Rough figures, taken from calculations and perturbed at random.

As for Ru3Sb on top of a-Al2O3 (remark: a learned potential made the glass), the W_sep (unrelaxed) with approximate r²SCAN comes out at about 0.58 J/m2.
The approximate r²SCAN number for the W_sep (unrelaxed) of PbSc on top of a-HfSiO4 (remark: a learned potential made the glass) is 1.57 J/m2.
Modelling largely disordered IrSc on amorphous ZrO2 with 4.5 O/nm² between them (remark: a learned potential made the glass) with approximate r²SCAN, one finds that the W_sep (unrelaxed) is 3.80 J/m2.
The approximate r²SCAN functional places the W_sep (unrelaxed) for crystalline Nb3Re on top of a-ZrO2, with 4.5 interfacial O atoms per nm² (remark: a learned potential made the glass) at 3.42 J/m2.
For monolayer ZrSe2 on CoSi2(110), the W_ad (unrelaxed) at the approximate r2SCAN+rVV10 level of theory is 0.28 J/m2.
The approximate r²SCAN functional places the W_sep (unrelaxed) for crystalline Ta on amorphous HfSiO4 with 2 O/nm² between them (remark: a learned potential made the glass) at about 1.78 J/m2.
Modelling Sc (0001)/1L phosphorene (remark: the sheet didn't stay whole) with approximate r2SCAN+rVV10, one finds that the W_ad (unrelaxed) is 3.90 J/m2.
Modelling Co (0001)/1L MoSi2N4 with approximate r2SCAN+rVV10, one finds that the W_ad (unrelaxed) is about 0.60 J/m2.
Applied to TiSe2/1L ZrSe2, approximate r2SCAN+rVV10 gives the W_ad (unrelaxed) as about 0.02 J/m2.
